Output of a DFT surrogate for materials that may not exist.

| crystal | space group | method | intensity reflection coefficient at 550 nm [%] |
|---|---|---|---|
| fluorite-type gadolinium dihydride | - | ML-r2SCAN | 22.5 |
| La-Cu-Sc compound La4Cu3Sc | Pmm2 | ML-r2SCAN | 61.6 |
| Ta8In7Co3Ru6 | I-42m | ML-r2SCAN | 53.2 |
| titanium aluminum nitride Ti5Al3N3 | P3m1 | ML-r2SCAN+rVV10 | 50.0 |
| AuIn3Pd8 | R3m | ML-r2SCAN | 60.9 |
| Fe-Ni-Ga compound Fe6NiGa2 | C2/m | ML-r2SCAN | 54.8 |
| PdAg6Ga2 | P4/mmm | ML-r2SCAN | 72.6 |
| Ca8Fe5Cu2SiC10 | P-421m | ML-r2SCAN | 36.5 |
| Pd-In compound Pd7In | Fm-3m | ML-r2SCAN | 65.1 |
| LaY2Bi2P | P-6m2 | ML-r2SCAN+rVV10 | 38.0 |
| Ca-Ti-Pt compound CaTiPt | P4/nmm | ML-r2SCAN | 46.0 |
| lanthanum rhodium boride LaRh4B4 | P42/n | ML-r2SCAN | 49.4 |
| Ba6Th2In12Ga3Sn3 | Pmmm | ML-r2SCAN | 58.6 |
| Pt7Ge2Sb | I4/mmm | ML-r2SCAN | 57.4 |
| Ti-Ni-Ir compound Ti2Ni9Ir | C2/m | ML-r2SCAN | 64.9 |
| Hf6SiBi2 | P-62m | ML-r2SCAN | 56.3 |
| Sr-Au-Al compound SrAu3Al2 | Pnma | ML-r2SCAN | 56.0 |
| Y3Sr4Cu2 | C2/m | ML-r2SCAN | 56.6 |
| La-Zr-Au-Ga compound La2ZrAu4Ga3 | P-4m2 | ML-r2SCAN | 53.6 |
| strontium magnesium platinum silicide Sr2MgPt4Si3 | I-4m2 | ML-r2SCAN | 54.1 |
| Sc-Co-Sn compound ScCoSn5 | Pmmm | ML-r2SCAN | 61.5 |
| Mg-Cu-Zn compound Mg5CuZn2 | Pbam | ML-r2SCAN | 85.5 |
| La5Ti4AuAl15 | I4mm | ML-r2SCAN | 55.2 |
| Ca-Pt-Ag compound Ca2PtAg3 | Pmm2 | ML-r2SCAN | 53.8 |